a-Ge0.66H0.34 (2.474 g/cc)
functional: ML-r2SCAN+rVV10
remark: a learned potential made the glass
modulus of elasticity: 109 GPa

Ba4ZnAl2Si3O14 (space group P1, triclinic)
functional: ML-HSE06
electronic contribution to the dielectric constant: 2.8

AlNbO4 (space group I41/a, tetragonal), oxygen vacancy
functional: ML-r2SCAN with HSE06 band edges
remark: further charges may be stable
(+1/0) defect level above the top of the valence band: 4.0 eV

R-3c LaCuO3(01-12) on R-3 CaSnO3(10-14)
functional: ML-r2SCAN+rVV10
remark: this method failed a lab check
separation work: 1.8 J m-2

Sr3InCrO6 (space group R-3c, rhombohedral), pair of Cr_In and In_Cr antisite defects, charge: 0
functional: ML-r2SCAN+U
E_f (close antisite pair): 1.6 eV

a-Sc0.46Hf0.31Zr0.23O1.14N0.42
functional: ML-r2SCAN with HSE06's shift
remark: a learned potential made the glass; this method failed a lab check
estimated Tauc gap energy E_T: 3.6 eV

Bi (space group C2/m, monoclinic), dilute Mo impurity
functional: ML-r2SCAN+rVV10
E_sol relative to the pure solute element: 2.7 eV

a-Si0.8Al0.2O0.57N0.89
functional: ML-r²SCAN
remark: a learned potential made the glass
zero-frequency dielectric constant: 8

LaB6 on Ga2AsP(001)
functional: ML-r²SCAN
specific interface energy γ_i: 1.1 J m-2

potassium iodide (110)/strontium titanate (110) interface
functional: ML-r2SCAN+rVV10 with HSE06 band edges
valence band lineup (KI measured from SrTiO3): 0.6 eV

BaSrNBr (space group R-3m, rhombohedral), cesium on the barium site, at the chemical potential limit most favorable to the defect
functional: ML-r2SCAN with HSE06 band edges
remark: further charges may be stable
energy of defect formation with the Fermi level at the gap centre: 1.1 eV

β-Al0.25In0.25Ga1.5O3/β-Al0.75In0.5Ga0.75O3 on β-Al0.75In0.25GaO3(−201)
functional: an ML model of a dielectric-dependent hybrid with spin–orbit coupling
remark: this method failed a lab check
valence band lineup (β-Al0.25In0.25Ga1.5O3 measured from β-Al0.75In0.5Ga0.75O3): -0.2 eV

1L hafnium disulfide supported on CuZn(110)
functional: ML-r2SCAN+rVV10 with HSE06 band edges
remark: this method failed a lab check
electron injection barrier: 0.3 eV

SrTiO3(110) slab (space group Pm-3m, cubic)
functional: ML-r²SCAN
ionization energy: 6.4 eV

MgSiO3 (space group C2/c, monoclinic)
functional: ML-DD-RSH-CAM
estimated bandgap energy: 9.1 eV

lithium fluoride (100)/copper tungsten sulfide (001) interface
functional: ML-r2SCAN+rVV10 with HSE06 band edges
valence band lineup (LiF measured from Cu2WS4): -3.1 eV